Output of a DFT surrogate for possibly hypothetical materials (not calculations).

We ran ML-r2SCAN meta-GGA on AlSb (110) contacted by NiZn and found that its interfacial energy is 0.72 J/m^2. We ran ML-r2SCAN meta-GGA on Cd2SeTe (110) contacted by Er and found that its interfacial energy is -2.66 J/m^2. When InP (100) contacted by V3Pd is calculated with ML-r2SCAN meta-GGA, the interfacial energy is -0.06 J/m^2. When RhSi on β-Ga2O3(100) is calculated with ML-r2SCAN meta-GGA, the interfacial energy is 1.16 J/m^2. We ran ML-r2SCAN meta-GGA on Mo3Si on BAs(110) and found that its interfacial energy is 1.78 J/m^2. We ran ML-r2SCAN meta-GGA on O-terminated diamond (111) contacted by Ga and found that its interfacial energy is -3.98 J/m^2. When Ge (110) contacted by Cr3Si is calculated with ML-r2SCAN meta-GGA, the interfacial energy is 1.94 J/m^2. When AlGaAs2 (001) contacted by YGa2 is calculated with ML-r2SCAN meta-GGA, the interfacial energy is 0.16 J/m^2.